Mg3Pd2Au [P-3m1] by ML-r²SCAN => v_l 4.2 km/s
Ag₃Mg₂Si [#166] by ML-r²SCAN => v_l 4.8 km/s
RuNi₂Al₁₁ZrCa₄ [#2] by ML-r²SCAN => v_l 6.5 km/s
FePdRhGe [#99] by ML-r²SCAN => v_l 4.9 km/s
GaIn₂F₅ [#107] by ML-r²SCAN => v_l 2.5 km/s
Al₄Rh₂Sc₅ [#55] by ML-r²SCAN => v_l 6.2 km/s
Sc₆Sb₃As₂P [#12] by ML-r²SCAN+rVV10 => v_l 5.4 km/s
CuHg2AsSe4 [I-4] by ML-r²SCAN => v_l 3.1 km/s
C₇H₁₄NNaO₉P₂ [#2] by ML-r²SCAN+rVV10 => v_l 4.7 km/s
CrAlLa₂S₆ [#14] by ML-r²SCAN => v_l 5.6 km/s
PdBiCo₂In₂ [#156] by ML-r²SCAN => v_l 3.5 km/s
InAlTa₂Ca₂Sb₄ [#164] by ML-r²SCAN => v_l 3.8 km/s
PdPtCa₂ [#38] by ML-r²SCAN => v_l 3.7 km/s
Sr₃Ca₂Y [#123] by ML-r²SCAN => v_l 3.3 km/s
RhLa₃Si₃ [#46] by ML-r²SCAN => v_l 4.3 km/s
Mo₃Cd₁₇Ta₉Rb₂ [#42] by ML-r²SCAN => v_l 3.3 km/s
TaMo5 [Cmmm] by ML-r²SCAN => v_l 6.1 km/s
PdIr₃ [#166] by ML-r²SCAN => v_l 5.3 km/s
OSe₂ [#1] by ML-r²SCAN+rVV10 => v_l 2.4 km/s
Ru₅Ca₂B₄ [#69] by ML-r²SCAN => v_l 6.1 km/s
Co₆BeV [#187] by ML-r²SCAN => v_l 6.0 km/s
CuPtPd₆ [#123] by ML-r²SCAN => v_l 4.6 km/s
BaSrCr2Si2Pt2 [P21/m] by ML-r²SCAN => v_l 3.8 km/s
PdLa₄Ge₃ [#25] by ML-r²SCAN => v_l 3.8 km/s